Approximate values: calculated results with some random noise added.

Modelling interfacial O_i in Si0.75Ge0.25/Si(001) (0.84×10¹⁴ cm⁻²) (remark: the alloy is an ordered stand-in; a nearly equal site gives another shift) with approximate DFT (r2SCAN), one finds that the interfacial segregation energy relative to bulk Si0.75Ge0.25 is about 0.0 eV.
Here the work per unit area to separate the interface into two free surfaces for I4/mmm OsAl2(101) covered by I4/mmm La2O2Te(101) is given by approximate r2SCAN+rVV10 as 1.7 J/m^2.
The conduction-band offset (top layer minus the bottom layer) for the InSe/SnS2 vdW heterojunction, according to approximate r2SCAN+rVV10 with HSE06 band edges, is about 0.94 eV.
In approximate r2SCAN+rVV10 with HSE06 band edges, the conduction-band offset (film minus the substrate) associated with P-4m2 HgCdTe2(001) [zincblende (100)] covered by Pbcn AlTaO4(010) is 2.5 eV.
For the barrier to long-range migration in three dimensions of In migration by the interstitial mechanism in Y2O3 (Ia-3, bixbyite, charge +3), approximate hybrid DFT (HSE06) yields 1.19 eV.
Approximate DFT (r2SCAN) predicts the transfer energy from bulk Si to bulk Si0.5Ge0.5 for interfacial Li_i in Si0.5Ge0.5/Si(001) (1.69×10¹⁴ cm⁻²) (remark: the alloy is an ordered stand-in) to be about -0.20 eV.
Result for Cmcm BaPdS2(010) covered by Cm AlGa3N4(010) [wurtzite (11-20)], approximate r2SCAN+rVV10 with HSE06 band edges level, valence-band offset (film minus the substrate): about -0.5 eV.
